YGa2(10-11) [P6/mmm]/6H SiC(10-10) stack by ML-r2SCAN+rVV10 with HSE06 band edges (remark: this method failed a lab check) => electron Schottky barrier 1.51 eV
Si2Tc2MoPd3 (P42/mmc) by ML-r2SCAN => Drude plasma frequency 3.42 eV
V3Zn2As (Cmmm), (110) face by ML-PBEsol => work function 4.31 eV
Hg2Cd3Se5 (P3m1) by ML-r2SCAN => Drude plasma frequency 0.77 eV
TiIrZn2 (Imm2) by ML-r2SCAN => E_form -0.50 eV/atom
NbAlNiO5 (P-1), (100) surface by ML-r2SCAN+U => E_vac − E_VBM 6.85 eV
non-crystalline Ge0.09As0.18Te0.67Se0.06 by ML-r2SCAN+rVV10 (remark: a learned potential made the glass) => formation energy per atom 0.09 eV/atom
non-crystalline Cu0.73Ge0.12Te0.15 by ML-r2SCAN+rVV10 (remark: a learned potential made the glass) => Young's modulus E 59 GPa